{"compound": "manganese aluminum antimonide (MnAl3Sb4)", "space_group": "P63mc, #186", "method": "ML-r2SCAN", "plasma frequency [eV]": 2.2}